{"formula": "(100)-oriented Fe16TeIr3Pd5 surface", "sg": "P4/mmm, #123", "xc": "ML-RPBE", "adsorption energy of HCOO by RPBE [eV]": -1.49}